Surrogate-model predictions

V(Mg)-mediated Sn(Mg) diffusion in MgO (Fm-3m) (rock-salt, doubly negative) was studied in ML-predicted r2SCAN, where its migration barrier equals 2.48 eV.
The magnesium-vacancy pair (Mg(B)–V(B)) in hexagonal BN was studied in surrogate HSE06 (remark: shallow levels aren't counted), where its donor level (+/0) above E_v equals 1.07 eV.
The boron-zirconium pair (B(In)–Zr(In)) in bixbyite In2O3 was studied in ML-predicted HSE06 (remark: shallow levels aren't counted), where its double donor level (2+/+) above E_v equals 0.42 eV.
The silicon-tin pair (Si(Zr)–Sn(Zr)) in m-ZrO2 was studied in estimated HSE06, where its complex binding energy (positive means attraction) for Fermi energy at mid-gap equals 0.31 eV.
Nb migration by the interstitial mechanism in CdTe (F-43m) (zinc-blende, charge 0) was studied in estimated HSE06, where its migration barrier equals 1.04 eV.
Interstitial K next to interstitial Na in β-Si3N4 (P63/m) was studied in ML-estimated HSE06, where its complex binding energy (positive means attraction) for K(i) (q = -1) + Na(i) (q = -1) → (K(i)-Na(i)) (q = -2) equals 0.22 eV.
The boron-boron pair (B(Ga)–B(Ga)) in wurtzite GaN (P63mc) was studied in surrogate HSE06, where its complex binding energy (positive means attraction) for B(Ga) (q = 0) + B(Ga) (q = +1) → (B(Ga)-B(Ga)) (q = +1) equals 0.51 eV.
Within estimated HSE06, the tantalum-titanium pair (Ta(Hf)–Ti(Hf)) in polar orthorhombic HfO2 (Pca21) is found to have a complex binding energy (positive means attraction) for Fermi energy at the conduction band edge of -1.21 eV.
Within ML-estimated r2SCAN, Ru migration by the interstitial mechanism in SiC (F-43m) (3C, charge +1) is found to have a migration barrier of 2.12 eV.
Within ML-HSE06, the scandium-chlorine pair (Sc(Y)–Cl(i)) in cubic Y2O3 (Ia-3) is found to have a complex binding energy (positive means attraction) for Sc(Y) (q = 0) + Cl(i) (q = +1) → (Sc(Y)-Cl(i)) (q = +1) of 0.45 eV.
Within ML-HSE06, V(O)-mediated Se(O) diffusion in ZrSiO4 (I41/amd) (zircon-type, doubly positive) is found to have a migration barrier of 2.72 eV.
Within ML-HSE06, the titanium-potassium pair (Ti(Al)–K(i)) in wurtzite AlN (P63mc) is found to have a complex binding energy (positive means attraction) for Ti(Al) (q = 0) + K(i) (q = +1) → (Ti(Al)-K(i)) (q = +1) of 0.35 eV.